Estimated by a model fitted to DFT

* HoTl (100) [Pm-3m] on top of ZrO2 (111) [Fm-3m]: ML-estimated r2SCAN+rVV10 (remark: this method failed a lab check: work of separation) work of separation 1.9 J/m²